Machine-learning estimates, not calculations

Im-3m V(110) on Pnma CaTiO3(010) by estimated r2SCAN+rVV10 (remark: this method failed a lab check: work of separation) -> separation work 2.99 J m-2
Im-3m Fe(110) on Pm-3m TbHg(111) by estimated r2SCAN+rVV10 -> separation work 3.04 J m-2
film of P-4m2 AlGaAs2(100) [zincblende (110)] on F-43m copper(I) bromide (110) by estimated r2SCAN+rVV10 -> separation work 1.07 J m-2
Fm-3m LuN(100) on Pm-3m BaZrO3(100) by estimated r2SCAN+rVV10 -> separation work 1.14 J m-2
film of Pm-3m LaCd(100) on Im-3m niobium(111) by estimated r2SCAN+rVV10 -> separation work 2.74 J m-2
film of Fm-3m nickel(100) on P-3m1 lanthanum oxide (0001) by estimated r2SCAN+rVV10 (remark: this method failed a lab check: work of separation) -> separation work 1.43 J m-2
P63/mmc TaS2(0001) on I4/mcm CuAl2(110) by estimated r2SCAN+rVV10 -> separation work 1.25 J m-2
film of R3m indium monoselenide (0001) on P63/mmc BaAgP(0001) by estimated r2SCAN+rVV10 -> separation work 0.52 J m-2
film of Cmc21 potassium trisulfide (010) on Fm-3m praseodymium nitride (100) by estimated r2SCAN+rVV10 -> separation work 0.9 J m-2
film of Pnma Ru2Si(010) on Fm-3m aluminum(111) by estimated r2SCAN+rVV10 -> separation work 3.86 J m-2
P63/mmc Tm(10-11) on Pm-3m LuPd(110) by estimated r2SCAN+rVV10 -> separation work 2.43 J m-2
film of Pm-3m Ti3AlC(110) on P21/c arsenic triselenide (010) by estimated r2SCAN+rVV10 (remark: this method failed a lab check: work of separation) -> separation work 3.39 J m-2
Pt(111) on W2C(101) (ζ-Fe2N structure) by estimated r2SCAN+rVV10 (remark: this method has passed no lab check, and failed one on pairs that react) -> ideal work of separation (W_sep) 4.49 J m-2
film of Pnnm calcium chloride (010) on P41212 silica(100) by estimated r2SCAN+rVV10 -> separation work 1.57 J m-2
Ta-terminated ε-TaN-structured tantalum nitride (0001)–nickel monoaluminide (110) interface by estimated r2SCAN+rVV10 (remark: this method has passed no lab check, and failed one on pairs that react) -> ideal work of separation (W_sep) 4.99 J m-2
film of Fm-3m aluminum(111) on Pbcn dimolybdenum carbide (111) by estimated r2SCAN+rVV10 -> separation work 3.85 J m-2
film of Pm-3m MgPd(110) on P4/mbm Mo3B2(110) by estimated r2SCAN+rVV10 -> separation work 3.83 J m-2
film of Im-3m lithium(110) on P6222 niobium digermanide (10-11) by estimated r2SCAN+rVV10 -> separation work 2.03 J m-2
film of Fm-3m platinum(110) on Fm-3m zirconium carbide (100) by estimated r2SCAN+rVV10 -> separation work 3.74 J m-2
film of Pnnm Zr2Se(010) on R-3m KDyS2(0001) by estimated r2SCAN+rVV10 (remark: this method failed a lab check: work of separation) -> separation work 0.33 J m-2
film of Fm-3m thorium monoselenide (100) on F-43m gallium antimonide (110) by estimated r2SCAN+rVV10 (remark: this method failed a lab check: work of separation) -> separation work 1.21 J m-2
film of Cmcm CaTi2O4(010) on I41/amd gadolinium vanadate (110) by estimated r2SCAN+rVV10 (remark: this method failed a lab check: work of separation) -> separation work 1.95 J m-2
Fm-3m LaSb(100) on P-3m1 HfS2(0001) by estimated r2SCAN+rVV10 (remark: this method failed a lab check: work of separation) -> separation work 0.52 J m-2
film of Pm-3m SrTl(111) on I4/mcm Ta2Ni(110) by estimated r2SCAN+rVV10 -> separation work 2.56 J m-2